| crystal | symmetry | system | theory | remark | ionization energy [eV] |
|---|---|---|---|---|---|
| DyYO3 | Pnma | (110) surface, from the bulk band edges | ML-HSE06 | 4f levels left out | 5.7 |
| RhSbSe3 | Pnma | (001) surface, from the bulk band edges | ML-HSE06 | - | 5.1 |
| LaO<sub>6</sub>Rb<sub>3</sub>Sb<sub>2</sub>(01-11) | P-3m1 | from the bulk band edges | ML-HSE06 | - | 4.6 |
| SrSnO3 | P63mc | (11-20) surface, from the bulk band edges | ML-HSE06 | - | 6.9 |
| CrIn<sub>2</sub>O<sub>5</sub>(-111) | P-1 | from the bulk band edges | ML-r²SCAN | - | 5.8 |
| MgSrTe<sub>2</sub>(0001) | P3m1 | from the bulk band edges | ML-HSE06 | - | 5.8 |
| Br<sub>2</sub>Sn(10-11) | P-3m1 | from the bulk band edges | ML-r2SCAN+rVV10 | - | 6.1 |
| BaFe2OS2 | Pmmn | (102) surface, from the bulk band edges | ML-r²SCAN | - | 4.1 |